Output of a DFT surrogate for known or invented materials.

According to ML-r²SCAN, from the Fermi surface, CaFeN8Nb2Ta3 in I-4m2, #119 has a mean plasma energy ħω_p of 3.1 eV.